Estimates, from a fitted model

Columns: ML-estimated formation enthalpy [eV per atom]; ML-estimated Debye temperature [kelvin]; ML-estimated mean atomic volume [Å³]
Na₃Cd₂: -0.06 170 29.6
Li₃N₃W: -0.76 420 11.48
BiS₀.₅₈Se₀.₄₂I: -0.38 130 30.9
SrPb₃S₄O₁₃: -1.69 260 14.47
Zn2SbAs3: -0.20 270 24.3
MgH₈Ga₂: 0.00 270 13.66
rhombohedral LuOF (R3̄m, no. 166): -4.18 390 12.64
Sn₀.₆Si₀.₄Pt₃: -0.55 240 15.39
Cs₂SrH₂N₂O₆: -1.27 200 16.54
AgH2O4P (I-42d): -1.55 270 11.00
Li₂Fe₂B₂Se₇: -0.57 210 21.0
Ge₃Se₄: -0.30 190 25.6
TlKS: -0.82 140 30.7
InCl₃: -1.40 170 26.5
cubic Bi₄S₃O₁₂ (I4̄3d, no. 220): -1.39 260 14.45
CeMn₂: -0.13 240 18.20
SrCu₂SnO₄: -1.70 330 14.54
NaBeN: -0.75 660 11.46
NdInB2O6: -2.87 480 11.44
CsHoCl4: -2.57 160 32.1
Cs₆OBr₄: -1.83 120 41.6
CrFe₂: 0.04 510 11.64
cubic OsO₃ (Pm3̄m, no. 221): -0.96 380 12.76
FeAg₂SnO₄: -1.17 280 13.74